amorphous SiO2–HfO2 dielectric stack incorporating a layer of Ge–Sn–O with cation fractions of 75% Ge and 25% Sn by ML-r2SCAN (remark: a learned potential made the glass; this method failed a lab check; the HfO2 is largely crystalline) => V_t shift -0.081 V
amorphous SiO2–HfO2 dielectric stack incorporating a layer of Pa–B–O with cation fractions of 75% Pa and 25% B by ML-r2SCAN (remark: a learned potential made the glass; this method failed a lab check; the HfO2 is largely crystalline) => V_t shift -0.235 V
amorphous SiO2/HfO2 with an oxide layer of 75% Nb and 25% Po by ML-r2SCAN (remark: a learned potential made the glass; this method failed a lab check; the HfO2 is largely crystalline) => V_t shift -0.645 V
amorphous SiO2–HfO2 dielectric stack incorporating a layer of Dy–Li–O with cation fractions of 50% Dy and 50% Li by ML-r2SCAN (remark: a learned potential made the glass; this method failed a lab check; the HfO2 is largely crystalline) => V_t shift -0.677 V
amorphous SiO2–HfO2 dielectric stack whose zirconium oxide interlayer contains 3.6×10¹⁴ cations per square centimetre by ML-r2SCAN (remark: a learned potential made the glass; this method failed a lab check; the HfO2 is largely crystalline) => V_t shift -0.091 V
amorphous SiO2–HfO2 dielectric stack incorporating a layer of Nd–Sm–O with cation fractions of 75% Nd and 25% Sm by ML-r2SCAN (remark: a learned potential made the glass; this method failed a lab check; the HfO2 is largely crystalline) => V_t shift -0.562 V
amorphous SiO2–HfO2 dielectric stack incorporating a layer of Ca–Po–O with cation fractions of 75% Ca and 25% Po by ML-r2SCAN (remark: a learned potential made the glass; this method failed a lab check; the HfO2 is largely crystalline) => V_t shift -0.982 V
SiO2/HfO2 (amorphous, dipole layer: Bi oxide) by ML-r2SCAN (remark: a learned potential made the glass; this method failed a lab check; the HfO2 is largely crystalline) => V_t shift -0.719 V
amorphous SiO2/HfO2 with an oxide layer of 50% Te and 50% V by ML-r2SCAN (remark: a learned potential made the glass; this method failed a lab check; the HfO2 is largely crystalline) => V_t shift -0.665 V
amorphous SiO2/HfO2 with an oxide layer of 50% Mg and 50% Y by ML-r2SCAN (remark: a learned potential made the glass; this method failed a lab check; the HfO2 is largely crystalline) => V_t shift -0.371 V
amorphous SiO2–HfO2 dielectric stack incorporating a layer of Pa–Ac–O with cation fractions of 75% Pa and 25% Ac by ML-r2SCAN (remark: a learned potential made the glass; this method failed a lab check; the HfO2 is largely crystalline) => V_t shift -0.262 V
amorphous SiO2/HfO2 with an oxide layer of Tm by ML-r2SCAN (remark: a learned potential made the glass; this method failed a lab check; the HfO2 is largely crystalline) => V_t shift -0.244 V
amorphous SiO2–HfO2 dielectric stack incorporating a layer of Bi–Sn–O with cation fractions of 50% Bi and 50% Sn by ML-r2SCAN (remark: a learned potential made the glass; this method failed a lab check; the HfO2 is largely crystalline) => V_t shift -0.371 V
amorphous SiO2–HfO2 dielectric stack incorporating a layer of B–Te–O with cation fractions of 75% B and 25% Te by ML-r2SCAN (remark: a learned potential made the glass; this method failed a lab check; the HfO2 is largely crystalline) => V_t shift -0.567 V
amorphous SiO2–HfO2 dielectric stack incorporating a layer of Ba–Sc–O with cation fractions of 75% Ba and 25% Sc by ML-r2SCAN (remark: a learned potential made the glass; this method failed a lab check; the HfO2 is largely crystalline) => V_t shift -1.135 V
amorphous SiO2–HfO2 dielectric stack incorporating a layer of Y–Al–O with cation fractions of 75% Y and 25% Al by ML-r2SCAN (remark: a learned potential made the glass; this method failed a lab check; the HfO2 is largely crystalline) => V_t shift -0.288 V